ML-r2SCAN+rVV10 gives a-Ge<sub>6</sub>Sb<sub>5</sub>Te<sub>89</sub> (at.%) (remark: a learned potential made the glass) a Young's modulus of 19.5 GPa.
ML-r2SCAN+rVV10 with HSE06 band edges gives AuSn(10-11) (P6<sub>3</sub>/mmc) on ScCl<sub>3</sub>(0001) (R-3) (remark: this method failed a lab check) an electron barrier of 0.87 eV.
ML-DFT (r2SCAN) gives Ca<sub>4</sub>Cd<sub>6</sub>SnS<sub>12</sub> (No. 62) an electronic permittivity of 5.74.
ML-DFT (r2SCAN) gives RuAl on AlAs(110) an interface energy of 1.12 J/m².
ML-r2SCAN+rVV10 with HSE06 band edges gives Ca<sub>2</sub>SnO<sub>4</sub>(010) (Pbam) on top of CdSe(110) (F-43m), coincidence cell 3 a valence offset (film less substrate) of -1.74 eV.
ML-DFT (r2SCAN) predicts that CaAu<sub>2</sub>Ge<sub>2</sub> (No. 139) (remark: without LO-TO splitting) has a top optical phonon of 242 cm⁻¹.
an ML model of the study of adsorption in HSE06+D4 (starting from r2SCAN's structures) predicts that the Y<sub>4</sub>SnBi<sub>2</sub>Se<sub>3</sub> (110) surface (No. 15) has an adsorption energy of N by HSE06+D4 of 0.01 eV.
ML-r2SCAN+rVV10 gives the interface between Rh(111) and N-terminated tungsten carbide-type TaN(0001) (remark: this method failed a lab check) a work of separation of 3.37 J/m².
ML-DFT (r2SCAN) predicts that the (401) surface plane of Mn<sub>2</sub>O(AsO<sub>4</sub>) (No. 20) has an ionization potential of 5.72 eV.
ML-DFT (r2SCAN) predicts that the Cu host with P solute at T = 900 K has a free energy of segregation to grain boundaries of -0.83 eV.
ML-r2SCAN+rVV10 gives YN(100) (Fm-3m)/K<sub>2</sub>S<sub>3</sub>(010) (Cmc2<sub>1</sub>), coincidence cell 3 (remark: this method failed a lab check) a work of separation of 0.57 J/m².
ML-DFT (r2SCAN) predicts that amorphous Mg64Fe19Ti17 oxide (remark: a learned potential made the glass) has a static dielectric constant of 13.9.